Estimates for ideal, clean interfaces

hexagonal NbAu2(10-11) deposited on hexagonal niobium diboride (10-11) by estimated r2SCAN+rVV10 => separation work 3.15 J m-2
C54 RuAl2(001) deposited on indium monoselenide (0001) (P63/mmc) by estimated r2SCAN+rVV10 => separation work 0.6 J m-2